ML estimates for known or invented materials:

Compound, Functional, Remark, Unrelaxed work of separation [J/m²]
crystalline W3Zn/a-ZrO2, ML-r2SCAN, a learned potential made the glass, 2.97